According to ML-r2SCAN, the BeAlH5(101) surface (P2_1) has an ionization potential (IP) of 6.9 eV.
According to ML-r2SCAN+rVV10, the Cd2InAsSe2(010) surface (Cmc2_1) has an ionization potential (IP) of 5.6 eV.
According to ML-r2SCAN, the AgIn2PTe2(112) surface (I-4m2) has an ionization potential (IP) of 5.2 eV.
At the ML-r2SCAN level, the La3PrSn4O14(01-18) surface (R-3m) (remark: 4f levels left out) shows an ionization potential (IP) of 5.3 eV.
According to ML-r2SCAN+rVV10, the (110) surface of Cs4Rb22ZnSnAu24 (Cmce) has an ionization potential (IP) of 2.5 eV.
According to ML-r2SCAN, the CoPTe(100) surface (P2_13) has an ionization potential (IP) of 5.0 eV.
According to ML-r2SCAN, the RbY(NH2)4(211) surface (I2_12_12_1) has an ionization potential (IP) of 4.1 eV.
At the ML-r2SCAN+rVV10 level, the Sm2MgSiO6(010) surface (P2_1/c) (remark: 4f levels left out) shows an ionization potential (IP) of 6.2 eV.
At the ML-r2SCAN+D4 level, the K2La3H3I2Cl6(10-12) surface (P6_3/mmc) shows an ionization potential (IP) of 5.9 eV.
At the ML-r2SCAN level, the (011) surface of Li5TaO5 (P-1) shows an ionization potential (IP) of 5.2 eV.
According to ML-r2SCAN, the GdGa3O6(0001) surface (P-3m1) has an ionization potential (IP) of 6.5 eV.
According to ML-r2SCAN, the SrO2(110) surface (P4_2/mnm) has an ionization potential (IP) of 3.9 eV.
At the ML-r2SCAN+rVV10 level, the NaPH2Se2(310) surface (C2/m) shows an ionization potential (IP) of 5.5 eV.
According to ML-r2SCAN, the Ca7Ga2O10(11-2) surface (C2/m) has an ionization potential (IP) of 4.5 eV.
At the ML-r2SCAN level, the InFeSnO5(011) surface (Pnma) shows an ionization potential (IP) of 6.2 eV.
At the ML-r2SCAN+U level, the (01-1) surface of K2Ni7O14 (P-1) shows an ionization potential (IP) of 4.5 eV.
At the ML-r2SCAN level, the BaAsP(010) surface (Pna2_1) shows an ionization potential (IP) of 3.0 eV.
At the ML-PBEsol level, the MgO(001) surface (P4/nmm) shows an ionization potential (IP) of 5.1 eV.
At the ML-r2SCAN+rVV10 level, the LiCaYMg3N4(010) surface (Pc) shows an ionization potential (IP) of 3.4 eV.
At the ML-r2SCAN+rVV10 level, the Na2BiNpSe4(201) surface (P2/m) shows an ionization potential (IP) of 4.2 eV.
At the ML-r2SCAN level, the MgNiGe2Se6(110) surface (C2/c) shows an ionization potential (IP) of 5.8 eV.
According to ML-r2SCAN+rVV10, the (0001) surface of MoP2O6 (P-31m) has an ionization potential (IP) of 4.8 eV.
At the ML-r2SCAN+rVV10 level, the (110) surface of La2Mg2Te5 (P-4m2) shows an ionization potential (IP) of 5.1 eV.
At the ML-r2SCAN+D4 level, the (10-12) surface of MgTe2Se (P3121) shows an ionization potential (IP) of 5.2 eV.